Estimated by a model fitted to DFT

monoclinic Ir₄Si₅(001)/rhombohedral Sb₂TeSe₂(0001) was studied in ML-estimated r²SCAN+rVV10 (remark: this method failed a lab check: work of separation), where its work of separation W_sep equals 0.81 J m-2.

CrB-type TaB(001)/rhombohedral MgTiO₃(0001) was studied in ML-estimated r²SCAN+rVV10 (remark: this method failed a lab check: work of separation), where its work of separation W_sep equals 1.86 J m-2.

Cmcm YSi(001) on Pm-3m TlBr(110) was studied in ML-estimated r²SCAN+rVV10 (remark: this method failed a lab check: work of separation), where its work of separation W_sep equals 0.94 J m-2.

Within ML-estimated r²SCAN+rVV10, Pt(001) in contact with Mg-ended cubic perovskite-structured KMgF₃(001) (remark: this method failed a lab check: a work of adhesion's change between two substrates) is found to have a work of separation W_sep of 0.55 J m-2.

CuPd(110) in contact with Zr-ended 211 MAX-structured Zr₂SnC(0001) was studied in ML-estimated r²SCAN+rVV10 (remark: this method has passed no lab check, and failed one on pairs that react), where its work of separation W_sep equals 4.41 J m-2.

P63/mmc Pt2B(10-10) on I-42d AgAlSe2(103) was studied in ML-estimated r²SCAN+rVV10 (remark: this method failed a lab check: work of separation), where its work of separation W_sep equals 1.5 J m-2.

Within ML-estimated r²SCAN+rVV10, Al₃Sc(111) in contact with W5Si3-structured W₅Si₃(101) (remark: this method has passed no lab check, and failed one on pairs that react) is found to have a work of separation W_sep of 3.36 J m-2.

Within ML-estimated r²SCAN+rVV10, orthorhombic Ca₂Si(011)/rhombohedral Ba₂NF(0001) is found to have a work of separation W_sep of 0.8 J m-2.